formula, space group, functional, bulk modulus (K) [GPa]
C7H3NO4Zn, P-1, ML-r²SCAN+rVV10, 19
cubic Y4Ga12Ge, "Im-3m, cubic", ML-r2SCAN, 75
orthorhombic Au13Ir3, "Amm2, orthorhombic", ML-r2SCAN, 176
rhombohedral Ti2AsNb4O9, "R32, rhombohedral", ML-r2SCAN, 125
trigonal YScAg2Sn2, "P3m1, trigonal", ML-r2SCAN, 79
RaBe2Si2O7, Pnma, ML-r2SCAN, 94
rhombohedral Mg3Ni3PtO8, "R-3m, rhombohedral", ML-r²SCAN+U, 161
NiSn2As3, Imm2, ML-r2SCAN, 68
cubic OsH, "Fm-3m, cubic", ML-r2SCAN, 307
rhombohedral Ca2Pd2Al, "R-3m, rhombohedral", ML-r²SCAN+rVV10, 39
Mg6GaIn, P4/mmm, ML-r2SCAN, 46
tetragonal AcAl3Ge, "I4mm, tetragonal", ML-r2SCAN, 70
triclinic HfVTcNi2O10, "P-1, triclinic", ML-r²SCAN+U, 114
orthorhombic Ba3HfCa4, "Pmn21, orthorhombic", ML-r2SCAN, 14
orthorhombic BaCaCu, "Cmcm, orthorhombic", ML-r2SCAN, 13
tetragonal Rh6BiP, "P4/mmm, tetragonal", ML-r2SCAN, 216
hexagonal Zr2RuGa3, "P63/mmc, hexagonal", ML-r2SCAN, 149
trigonal LiNdMo3O8, "P3m1, trigonal", ML-r²SCAN+U, 138
C36H28CuN2O2, P-1, ML-r²SCAN+rVV10, 13
monoclinic InHfTlO6, "Cm, monoclinic", ML-r²SCAN+U, 135
orthorhombic SrGa2Pd, "Cmcm, orthorhombic", ML-r2SCAN, 58
monoclinic Pd8Sb2Te, "C2/m, monoclinic", ML-r2SCAN, 134
trigonal TaRh3Al2, "P-3m1, trigonal", ML-r2SCAN, 218
triclinic Ta7S12, "P-1, triclinic", ML-r2SCAN, 68